Machine-learning estimates for materials that may not exist (not first-principles results)

cubic PoCl<sub>4</sub> (I-43m); ML-HSE; electronic permittivity 4.01
orthorhombic RbCdPO<sub>4</sub> (Pnma); ML-HSE; electronic permittivity 2.70
triclinic Na<sub>2</sub>Cu<sub>5</sub>Pb<sub>4</sub>O<sub>14</sub> (P-1); ML-PBEsol+U; electronic permittivity 7.66
Ra2Y(CO3)2F3 (Pbcn); ML-HSE; electronic permittivity 2.69
orthorhombic Cu<sub>2</sub>As<sub>2</sub>O<sub>7</sub> (Fdd2); ML-HSE; electronic permittivity 3.43
rhombohedral LuAl<sub>3</sub>O<sub>6</sub> (R3); ML-HSE; electronic permittivity 3.34
monoclinic Ca<sub>2</sub>SnGeTe<sub>4</sub> (Cm); ML-r²SCAN and r²SCAN+rVV10; electronic permittivity 15.6
rhombohedral AgAuO<sub>2</sub> (R-3m); ML-HSE; electronic permittivity 6.05
orthorhombic Ag<sub>3</sub>VSeO<sub>3</sub> (Pnma); ML-HSE; electronic permittivity 5.60
monoclinic RbLiSeO<sub>3</sub>·2H<sub>2</sub>O (Cm); ML-HSE; electronic permittivity 2.40
K6CoSe4 (P63mc); ML-HSE; electronic permittivity 3.57
monoclinic In<sub>3</sub>Ge<sub>33</sub>BC<sub>36</sub> (Cm); ML-r²SCAN; electronic permittivity by r2SCAN 7.77
trigonal BaCaV<sub>4</sub>N<sub>8</sub> (P-31m); ML-r²SCAN; electronic permittivity 7.80
orthorhombic PO(AsO<sub>4</sub>) (Cmcm); ML-r²SCAN; electronic permittivity by r2SCAN 3.15
K2CuP2O7 (P-1); ML-HSE; electronic permittivity 2.42
tetragonal LuNbO<sub>4</sub> (I4<sub>1</sub>md); ML-HSE; electronic permittivity 4.57
triclinic Ga<sub>2</sub>SiGe<sub>2</sub>O<sub>8</sub> (P1); ML-r²SCANh; electronic permittivity 3.11
hexagonal AuIrS<sub>2</sub> (P6<sub>3</sub>/mmc); ML-HSE; electronic permittivity 9.5
BiNbO4 (P213); ML-r²SCAN; electronic permittivity by r2SCAN 4.30
cubic Li<sub>7</sub>AsO<sub>2</sub> (Fd-3m); ML-HSE06, on the structure from r²SCANh; electronic permittivity in HSE06 4.55
monoclinic CuBiW<sub>2</sub>O<sub>8</sub> (C2/c); ML-r²SCAN; electronic permittivity by r2SCAN 6.97
orthorhombic CuAsSe<sub>2</sub> (Pna2<sub>1</sub>); ML-r²SCAN; electronic permittivity 15.3
orthorhombic K<sub>2</sub>Pd<sub>3</sub>S<sub>4</sub> (Fddd); ML-HSE; electronic permittivity 5.85
trigonal K<sub>3</sub>LaBi<sub>2</sub>O<sub>6</sub> (P-3m1); ML-r²SCAN; electronic permittivity 3.45